ML-r²SCAN gives a neutral vacancy on the As sublattice in Li2SiAs2 (Ibam) (As-rich) a unrelaxed formation energy of 2.84 eV.
ML-r²SCAN gives Bi2PtTi4 (I4/mcm) a mean interband ε2 from 800 to 2500 nm of 32.1.
ML-r²SCAN predicts that PtCaBi2O6 (P21/c) has an estimated band gap with spin-orbit coupling of 1.61 eV.
ML-r²SCAN predicts that CuPt4Y2As3 (P-4m2) has an interband ε2 (2 eV) of 14.3.
ML-r2SCAN+rVV10 predicts that glassy Ti48Ge25Te7Se20 (remark: a learned potential made the glass) has a mean bond length of 2.630 Å.
ML-r²SCAN gives Fe4V3Ba3 (P3m1) a hydrostatic bulk modulus of 30 GPa.
ML-r²SCAN gives Zr2AlIrW4C4 (Cmcm) a Young's modulus of 351 GPa.
ML-r²SCAN gives CeScO3 (Pnma) a vibrational free energy (50 K) of 57.3 meV/atom.